Machine-learning estimates, not calculations

* Fm-3m YH2(111) on Im-3m Li(110): ML-predicted r²SCAN+rVV10 work of separation W_sep 0.9 J m-2
* Fm-3m Al(100) on I-42d CuAlS2(110): ML-predicted r²SCAN+rVV10 (remark: this method failed a lab check: work of separation) work of separation W_sep 0.7 J m-2
* cubic TaN (100) covered by cubic HoTl (110): ML-predicted r²SCAN+rVV10 work of separation W_sep 2.1 J m-2
* C2/c BiVO4(010) on R-3c Cr2O3(01-12): ML-predicted r²SCAN+rVV10 work of separation W_sep 1.8 J m-2
* hexagonal Mg (10-10) covered by cubic HfB12 (100): ML-predicted r²SCAN+rVV10 work of separation W_sep 2.7 J m-2
* F-43m BeTe(110) on P-43m Cu3TaS4(110): ML-predicted r²SCAN+rVV10 work of separation W_sep 0.7 J m-2
* cubic Fe4N (100) covered by C15 HfMo2 (100): ML-predicted r²SCAN+rVV10 work of separation W_sep 5 J m-2
* cubic PdCu3 (110) covered by cubic LaRh2 (110): ML-predicted r²SCAN+rVV10 work of separation W_sep 3.8 J m-2
* cubic TbHg (111) covered by hexagonal Pt2Si3 (0001): ML-predicted r²SCAN+rVV10 work of separation W_sep 2.9 J m-2
* F-43m GaP(110) on Fd-3m Gd2Sn2O7(110): ML-predicted r²SCAN+rVV10 work of separation W_sep 0.9 J m-2
* SiC (111)B [F-43m] covered by orthorhombic Ag3Sn (100): ML-predicted r²SCAN+rVV10 (remark: this method failed a lab check: work of separation) work of separation W_sep 2.7 J m-2
* rhombohedral NaRhO2 (0001) covered by tetragonal CdGeAs2 (100): ML-predicted r²SCAN+rVV10 work of separation W_sep 0.9 J m-2
* orthorhombic SrCO3 (001) covered by tetragonal TaO2 (101): ML-predicted r²SCAN+rVV10 (remark: this method failed a lab check: work of separation) work of separation W_sep 1.4 J m-2
* trigonal CaI2 (0001) covered by cubic YPd3 (111): ML-predicted r²SCAN+rVV10 (remark: this method failed a lab check: work of separation) work of separation W_sep 0.5 J m-2
* hexagonal HfB2 (11-20) covered by hexagonal Ru (0001): ML-predicted r²SCAN+rVV10 work of separation W_sep 4.9 J m-2
* Im-3m Li(100) on Cmcm InI(010): ML-predicted r²SCAN+rVV10 (remark: this method failed a lab check: work of separation) work of separation W_sep 0.6 J m-2